Properties predicted by machine learning for possibly hypothetical materials (not calculations)

Bi (0001) on top of La-terminated La2SiO5 (010) by ML-r²SCAN+rVV10 with HSE06 band edges → E_c − E_F at the interface 2.87 eV
Rb3Bi2Br9 [P-3m1] by ML-r²SCAN and r²SCAN+rVV10 → clamped-ion dielectric permittivity ε(∞) 3.85
rhombohedral BiLa3O6 [R-3] by ML-DFT (r2SCAN) (remark: without LO-TO splitting) → highest optical phonon frequency at Γ 528 1/cm
CuPd (110) on top of Ta2B (101) by ML-r²SCAN+rVV10 (remark: this method failed a lab check) → work of separation (WoS) 4.39 J m-2
orthorhombic BaS4Se3 [P212121] by ML-DFT (r2SCAN) → predicted E_g 1.53 eV
tetragonal Co2FeNRh [P4/mmm] by ML-DFT (r2SCAN) → ω_p 3.71 eV
ZrSiSe contact to monolayer MoTe2 by ML-r²SCAN+rVV10 with HSE06 band edges (remark: this method failed a lab check) → E_c − E_F at the interface 1.16 eV
YPtSb (110) [F-43m]/GaN (111)A [F-43m] by ML-r²SCAN+rVV10 (remark: this method failed a lab check) → work of interfacial separation 2.50 J m-2